# Properties predicted by machine learning

Crystal & Theory & Remark & Young's modulus E [GPa] \\
\hline
amorphous Y78Al18Si4 oxide & ML-r2SCAN+rVV10 & a learned potential made the glass & 114 \\